compound; functional; remark; electron barrier from the first layer into the second [eV]
GaAs/Ga0.375In0.625P interface, pseudomorphic on InP(001); ML-HSE06+SOC; this method failed a lab check; 0.20
GaAs0.9375P0.0625/In0.25Ga0.75As on InAs0.75P0.25(001); ML-HSE06+SOC; this method failed a lab check; -0.12
Mg0.125Cd0.875S/Ge interface, pseudomorphic on ZnSe(001); ML-HSE06+SOC; this method failed a lab check; 0.40
Ga0.5In0.5As/AlAs interface, pseudomorphic on AlP(001); ML-HSE06+SOC; this method failed a lab check; 0.09
Al0.25In0.75Sb/In0.6875Ga0.3125As0.4375Sb0.5625 interface, pseudomorphic on GaSb(001); ML-HSE06+SOC; this method failed a lab check; -0.71
Mg0.8125Zn0.1875S/In0.125Al0.3125Ga0.5625P interface, pseudomorphic on GaAs(110); ML-HSE06+SOC; this method failed a lab check; -0.17
GaN/Zn0.8125Mg0.1875O interface, pseudomorphic on GaN(0001); ML-HSE06+SOC; this method failed a lab check; -0.13
Ga0.375In0.625As/In0.1875Al0.8125As0.5Sb0.5 interface, pseudomorphic on GaSb(001); ML-HSE06+SOC; this method failed a lab check; 1.16